Calculated results with some random noise added

According to approximate HSE06, vanadium replacing Si neighboring Cl replacing C in 4H-SiC has a pair binding energy (Cl_{C}•• + vanadium_{Si}× → (Cl_{C}–vanadium_{Si})••, isolated defects minus complex) of 2.28 eV.
According to approximate HSE06, the Co interstitial adjacent to Ge occupying one Si site in silicon has a binding energy for all-neutral constituents of -0.16 eV.
At the approximate r2SCAN level, Pd migration by the vacancy mechanism in TiC in Fm-3m (rock-salt, on Ti's site, paired with a vacancy of Ti) (remark: The search reached its limit of time before it had tried every likely hop, so a lower path is likelier than usual; The C atoms round a vacancy of Ti can bond to each other in many ways, of which a search meets only some) shows a migration energy (in all three dimensions) of 5.96 eV.
At the approximate HSE06 level, the C_Si-V_Si pair in beta-Si3N4 (remark: C_Si–v_Si can rearrange into a lower defect; v_Si can rearrange into a lower defect) shows a reaction energy gain for C_Si(0) + v_Si(0) → C_Si–v_Si(0) of 2.48 eV.